Output of a DFT surrogate (not simulated directly):

KSb0.75Ta0.25O3/KTaO3 on K0.5Ag0.5TaO3(001) by an ML model of a dielectric-dependent hybrid + SOC (remark: this method failed a lab check) -> conduction band offset Ec(KTaO3) − Ec(KTa0.25Sb0.75O3) 0.98 eV